HfPb/Al₂O₃, with 7 O/nm² at the interface by ML-DFT (r2SCAN) (remark: a learned potential made the glass) -> work of separation W_sep without relaxation 2.69 J m-2
Cu₃Sc/Al₂O₃, with 7 O/nm² at the interface by ML-DFT (r2SCAN) (remark: a learned potential made the glass) -> work of separation W_sep without relaxation 3.24 J m-2
largely disordered Au₃Ca/HfO₂, with 2 O/nm² at the interface by ML-DFT (r2SCAN) (remark: a learned potential made the glass) -> work of separation W_sep without relaxation 2.67 J m-2
CaOs/Al₂O₃ by ML-DFT (r2SCAN) (remark: a learned potential made the glass) -> work of separation W_sep without relaxation 2.17 J m-2
AuTc/SiO₂ by ML-DFT (r2SCAN) (remark: a learned potential made the glass) -> work of separation W_sep without relaxation 0.10 J m-2
Cd₃Al/ZrO₂ by ML-DFT (r2SCAN) (remark: a learned potential made the glass) -> work of separation W_sep without relaxation 1.05 J m-2
crystalline TiWN₂/HfO₂, with 4.5 O/nm² at the interface by ML-DFT (r2SCAN) (remark: a learned potential made the glass) -> work of separation W_sep without relaxation 4.66 J m-2
Ba₃Mo/Al₂O₃ by ML-DFT (r2SCAN) (remark: a learned potential made the glass) -> work of separation W_sep without relaxation 2.42 J m-2
largely disordered PbTa/Al₂O₃, with 7 O/nm² at the interface by ML-DFT (r2SCAN) (remark: a learned potential made the glass) -> work of separation W_sep without relaxation 1.84 J m-2
Cr3Mo on amorphous SiO2 by ML-DFT (r2SCAN) (remark: a learned potential made the glass) -> work of separation W_sep without relaxation 1.80 J m-2
crystalline Nb₃VN₄/Al₂O₃, with 2 O/nm² at the interface by ML-DFT (r2SCAN) (remark: a learned potential made the glass) -> work of separation W_sep without relaxation 2.64 J m-2
crystalline Ni3Ir on amorphous ZrO2 with 4.5 O/nm² between them by ML-DFT (r2SCAN) (remark: a learned potential made the glass) -> work of separation W_sep without relaxation 2.17 J m-2
La3Cr on amorphous HfSiO4 by ML-DFT (r2SCAN) (remark: a learned potential made the glass) -> work of separation W_sep without relaxation 2.70 J m-2
Ba3Zn on amorphous ZrO2 by ML-DFT (r2SCAN) (remark: a learned potential made the glass) -> work of separation W_sep without relaxation 2.90 J m-2
Fe₃Ti/Al₂O₃, with 4.5 O/nm² at the interface by ML-DFT (r2SCAN) (remark: a learned potential made the glass) -> work of separation W_sep without relaxation 2.76 J m-2
Os₃Sr/SiO₂ by ML-DFT (r2SCAN) (remark: a learned potential made the glass) -> work of separation W_sep without relaxation 1.78 J m-2
ScTi/Al₂O₃ by ML-DFT (r2SCAN) (remark: a learned potential made the glass) -> work of separation W_sep without relaxation 4.35 J m-2
Mo3Sr on amorphous ZrO2 by ML-DFT (r2SCAN) (remark: a learned potential made the glass) -> work of separation W_sep without relaxation 2.69 J m-2
Ag₃Pt/Al₂O₃, with 4.5 O/nm² at the interface by ML-DFT (r2SCAN) (remark: a learned potential made the glass) -> work of separation W_sep without relaxation 2.30 J m-2
AlBe on amorphous HfO2 with 2 O/nm² between them by ML-DFT (r2SCAN) (remark: a learned potential made the glass) -> work of separation W_sep without relaxation 3.07 J m-2
Zn₃W/HfSiO₄ by ML-DFT (r2SCAN) (remark: a learned potential made the glass) -> work of separation W_sep without relaxation 0.57 J m-2
Zn₃Ag/HfO₂ by ML-DFT (r2SCAN) (remark: a learned potential made the glass) -> work of separation W_sep without relaxation 0.80 J m-2
Au₃Ba/HfSiO₄ by ML-DFT (r2SCAN) (remark: a learned potential made the glass) -> work of separation W_sep without relaxation 1.28 J m-2
Ta3Mg on amorphous Al2O3 by ML-DFT (r2SCAN) (remark: a learned potential made the glass) -> work of separation W_sep without relaxation 2.03 J m-2